Surrogate-model predictions for possibly hypothetical materials (not calculations).

Calculations on the (100) surface of BaMnGaF7 (C2/c) (from the bulk band edges) with ML-r2SCAN+U yield an E$_{vac}$ − E$_{VBM}$ of 5.96 eV. With ML-r²SCAN, we obtain for a (100)-oriented MgHfVN$_3$ surface (#12) a workfunction of 2.76 eV. Calculations on Ca(111) on TiC(001) (rock salt structure) with ML-r2SCAN+rVV10 (remark: this method failed a lab check) yield a separation work of 1.71 J m-2. With ML-r²SCAN, we obtain for NbFe$_4$Pt$_2$Sn$_5$ (#10) a bulk modulus of 115 GPa. With ML-r2SCAN with HSE06 band edges, we obtain for interstitial O in BiPaO4 (I41/amd) (remark: further charges may be stable) an ε(0/+) − E$_v$ of 0.46 eV. Calculations on the point defect Mg_Ni in hexagonal Ba1 Ni1 O3 (P63/mmc, hexagonal) (in the growth that favours it most) with ML-r2SCAN with HSE06 band edges (remark: further charges may be stable) yield a ΔH$_f$ (E$_F$ = E$_{VBM}$ + E$_g$/2) of 1.80 eV. With ML-HSE06 + SOC, we obtain for In0.1875Al0.125Ga0.6875As/MgSe on InP(001) (remark: this method failed a lab check) a conduction band offset E$_c$(MgSe) − E$_c$(In$_{0.1875}$Al$_{0.125}$Ga$_{0.6875}$As) of 0.76 eV. With an ML model of a dielectric-dependent hybrid + SOC, we obtain for the Ca$_{0.5}$Sr$_{0.5}$TiO$_3$–Pb$_{0.5}$Sr$_{0.5}$HfO$_3$ heterointerface, pseudomorphic on Sr$_{0.5}$Pb$_{0.5}$TiO$_3$(001) (remark: this method failed a lab check) a valence band offset E$_v$(Sr$_{0.5}$Ca$_{0.5}$TiO$_3$) − E$_v$(Sr$_{0.5}$Pb$_{0.5}$HfO$_3$) of -0.71 eV. With ML-r2SCAN with HSE06 band edges, we obtain for the V$_{Ga}$ defect in Ga(SeH)Se (#33) (in the growth that favours it most) (remark: further charges may be stable) a ΔH$_f$ (E$_F$ = E$_{VBM}$ + E$_g$/2) of 1.31 eV. With ML-r²SCAN, we obtain for a (114)-oriented stannite-type Cu$_2$CdGeTe$_4$ surface a surface formation energy of 0.40 J m-2. With ML-r²SCAN, we obtain for the neutral V$_{O}$ defect in La$_3$Al$_3$O$_{11}$ (#201) (O-rich) a formation energy of -0.13 eV. Calculations on Mn2PdTe6 (P-31m) with ML-r²SCAN yield an intrinsic resistivity at 300 K of 66 μΩ cm.